Approximate values from a learned model

* GaH2O10ScSr8 [P4nc]: ML-DFT-HSE06 me* 0.7 mₑ
* Cu3LiS2 [Ibam]: ML-DFT-r2SCAN me* 0.4 mₑ
* AuCl5Rb6 [C2/m]: ML-r2SCAN+rVV10 me* 1.4 mₑ
* Bi3GaMo2O12 [C2/c]: ML-DFT-r2SCAN me* 3 mₑ
* Cl6K2NaSc [P2_1/c]: ML-r2SCAN+rVV10 me* 14 mₑ
* BaLaLiSe3 [Pmmn]: ML-r2SCAN+rVV10 me* 0.5 mₑ
* AsS5YZr [P2_1], carriers: both: ML-HSE06 with spin-orbit coupling where it matters me* 0.7 mₑ
* Mn3Ni3O21Sm6U [P-1]: ML-DFT-r2SCAN me* 4 mₑ
* CuNa5S8 [F-43m]: ML-DFT-r2SCAN me* 1.1 mₑ
* C20H28N2O4 [P2/c]: ML-r2SCAN+rVV10 me* 6 mₑ
* FeO4Pa [Imma]: ML-r2SCAN+U me* 7 mₑ
* GaAl2(PO4)3 [C2]: ML-DFT-r2SCAN me* 0.6 mₑ
* NaNi2AlO6 [C2/m]: ML-r2SCAN+U me* 2.6 mₑ
* CdF12V2 [P2_1]: ML-r2SCAN+U me* 25 mₑ
* AsKO5V [Pna2_1]: ML-r2SCAN+U me* 4 mₑ
* AgBaGdS3 [Cmcm]: ML-r2SCAN+rVV10 me* 0.8 mₑ
* CsLiTeO4 [P-6m2]: ML-DFT-r2SCAN me* 0.6 mₑ
* BeBr4Tl2 [P2_1/m]: ML-r2SCAN+U+rVV10 me* 0.6 mₑ
* AgCuIn10S16 [P-4m2]: ML-r2SCAN+rVV10, without spin-orbit coupling, over all directions me* 0.15 mₑ
* NbHTeO [R3m]: ML-r2SCAN+rVV10 me* 0.7 mₑ
* CuGe6H4O10S2 [C2/c]: ML-r2SCAN+rVV10 me* 15 mₑ
* KSe4TmZr [P-1]: ML-r2SCAN+rVV10 me* 0.8 mₑ
* GeHfNbO16SmZr4 [P1]: ML-DFT-r2SCAN me* 9 mₑ
* O3Se [Pnma]: ML-DFT-r2SCAN me* 0.6 mₑ